ML estimates

When Sr2Cu2CoAlO7 in P2/m is calculated with ML-r2SCAN+U, the energy offset ΔE to the next same-spin valence band is 0.005 eV.